Surrogate-model predictions

formula; symmetry; case; theory; remark; result
InGaZnO4; P2/m; Fe on Zn's site next to a vacancy of In, an ordered alloy; estimated HSE06; -; binding energy (positive if they attract) (Fe_Zn(+1) + v_In(-3) → Fe_Zn–v_In(-2)) 1.06 eV
ferroelectric orthorhombic hafnium(IV) oxide; -; P–Na complex (P_O–Na_i); ML-estimated HSE06; -; binding energy (positive if they attract) (P_O(-1) + Na_i(+1) → P_O–Na_i(0)) 0.41 eV
Sc2O3; Ia-3; S migration by the vacancy mechanism, bixbyite, on O's site, paired with a vacancy of O, charge +2; surrogate r2SCAN; -; migration barrier 1.93 eV
α-Al2O3; R-3c; Mg on Al's site next to interstitial Fe; surrogate HSE06; -; binding energy (positive if they attract) (Fermi level at the valence band's top) 0.72 eV
tetragonal strontium titanium trioxide; I4/mcm, tetragonal; N–N complex (N_O–N_i); ML-HSE06; -; binding energy (positive if they attract) (N_O(+5) + N_i(+2) → N_O–N_i(+7)) 0.2 eV
4H-SiC; P63mc; interstitial F next to interstitial Li; ML-estimated HSE06; -; binding energy (positive if they attract) (F_i(-1) + Li_i(+1) → F_i–Li_i(0)) 1.09 eV
bixbyite yttrium sesquioxide; Ia-3, cubic; migration of the Nb_Y–Va_Y pair, charge state -1; estimated HSE06; -; migration barrier 3.34 eV
zinc-blende GaAs; F-43m; Al on Ga's site next to interstitial Li; estimated HSE06; -; binding energy (positive if they attract) (Al_Ga(0) + Li_i(+1) → Al_Ga–Li_i(+1)) -0.06 eV
w-aluminium nitride; -; Ca–Sc complex (Ca_Al–Sc_Al); ML-HSE06; -; binding energy (positive if they attract) (Ca_Al(+1) + Sc_Al(0) → Ca_Al–Sc_Al(+1)) 0.06 eV
wurtzite gallium mononitride; P63mc, hexagonal; Sc–Cu complex (Sc_Ga–Cu_i); ML-predicted HSE06; -; binding energy (positive if they attract) (Sc_Ga(0) + Cu_i(+2) → Sc_Ga–Cu_i(+2)) 0.28 eV
cubic diamond (carbon); -; Pt–vacancy complex (Pt_C–Va_C); surrogate HSE06; -; binding energy (positive if they attract) (Pt_C(0) + v_C(0) → Pt_C–v_C(0)) 8.94 eV
zincblende Si0.5Ge0.5; -; S–vacancy complex (S_Ge–Va_Ge), ordered arrangement of the alloy atoms; ML-estimated HSE06; -; binding energy (positive if they attract) (Fermi level at the valence band's top) 0.74 eV
hexagonal lanthanum sesquioxide; P-3m1, trigonal; P–Cr complex (P_La–Cr_i); ML-estimated HSE06; shallow levels aren't counted; transition level above valence band (-2/-3) 4.8 eV
monoclinic zirconium(IV) oxide; -; Re–Sr complex (Re_Zr–Sr_Zr); ML-HSE06; shallow levels aren't counted; transition level above valence band (0/-1) 3.2 eV
rocksalt magnesium monoxide; Fm-3m, cubic; Cl interstitial migration, charge state +1; estimated HSE06; -; migration barrier 1.57 eV
rhombohedral lanthanum aluminium oxide; -; Fe–Li complex (Fe_La–Li_i); ML-HSE06; -; binding energy (positive if they attract) (Fe_La(0) + Li_i(+1) → Fe_La–Li_i(+1)) 0.47 eV